Values estimated by a neural network for possibly hypothetical materials

With ML-r2SCAN+rVV10, we obtain for amorphous Ga75P16Lu5Cu4 oxide (remark: a learned potential made the glass) an average cation coordination number of 4.57.
With ML-r2SCAN+rVV10, we obtain for (SnO2)0.658(B2O3)0.235(In2O3)0.107 glass (remark: a learned potential made the glass) an average cation coordination number of 5.08.
Calculations on (TiO2)0.513(HfO2)0.44(Nb2O5)0.047 glass with ML-r2SCAN+rVV10 (remark: a learned potential made the glass) yield an average cation coordination number of 6.02.
With ML-r2SCAN+rVV10, we obtain for B0.62Si0.38O1.127N0.376 glass (remark: a learned potential made the glass) an average cation coordination number of 3.41.
Calculations on (La2O3)0.294(Ta2O5)0.294(TiO2)0.413 glass with ML-r2SCAN+rVV10 (remark: a learned potential made the glass) yield an average cation coordination number of 6.38.
Calculations on (PbO)0.75(BaO)0.25 glass with ML-r2SCAN+rVV10 (remark: a learned potential made the glass) yield an average cation coordination number of 4.25.
Calculations on amorphous Hf37Al35Y28 oxynitride with 30% N with ML-r2SCAN+rVV10 (remark: a learned potential made the glass) yield an average cation coordination number of 5.39.
Calculations on Al0.53Sc0.32Si0.12Te0.03O0.941N0.423 glass with ML-r2SCAN+rVV10 (remark: a learned potential made the glass) yield an average cation coordination number of 4.71.
With ML-r2SCAN+rVV10, we obtain for (ZrO2)0.554(La2O3)0.205(HfO2)0.241 glass (remark: a learned potential made the glass) an average cation coordination number of 6.61.
With ML-r2SCAN+rVV10, we obtain for amorphous Pt60Si40 oxide (remark: a learned potential made the glass) an average cation coordination number of 4.50.
Calculations on amorphous Sb75Zr17K8 oxide with ML-r2SCAN+rVV10 (remark: a learned potential made the glass) yield an average cation coordination number of 5.52.
With ML-r2SCAN+rVV10, we obtain for (In2O3)0.562(GeO2)0.375(SnO2)0.062 glass (remark: a learned potential made the glass) an average cation coordination number of 5.42.
With ML-r2SCAN+rVV10, we obtain for amorphous Ta84Al11C5 oxide (remark: a learned potential made the glass) an average cation coordination number of 5.36.
Calculations on (In2O3)0.37(TeO2)0.63 glass with ML-r2SCAN+rVV10 (remark: a learned potential made the glass) yield an average cation coordination number of 4.87.
With ML-r2SCAN+rVV10, we obtain for (SnO2)0.53(HfO2)0.47 glass (remark: a learned potential made the glass) an average cation coordination number of 6.14.
Calculations on amorphous Ir89Zr11 oxynitride with 72% N with ML-r2SCAN+rVV10 (remark: a learned potential made the glass) yield an average cation coordination number of 5.19.